Estimated by a model fitted to DFT

Crystal; Symmetry; System; Method; Remark; Result
monoclinic ZrO2; -; vacancy of Zr next to interstitial K; ML-estimated HSE06; shallow levels aren't counted; thermodynamic charge transition level (-1/-3) from the valence band 1.88 eV
monoclinic HfO2; -; Ta at a site normally held by Hf and Na at a site normally held by Hf side by side; ML-predicted HSE06; -; complex binding energy, Na_Hf(-3) + Ta_Hf(0) → Na_Hf–Ta_Hf(-3) 0.21 eV
SiC; P63mc; vanadium–vacancy pair moving on the Si sublattice, 4H, neutral; ML-predicted r2SCAN; -; migration barrier 4.9 eV
Ga2O3; -; As(Ga) diffusing via V(Ga) in charge state -3, β-phase; ML-predicted HSE06; -; energy barrier for diffusion (excluding formation) 2.7 eV
BN; F-43m; Ga_N-Cu_i complex; ML-predicted HSE06; -; complex binding energy for total charge -1 2.96 eV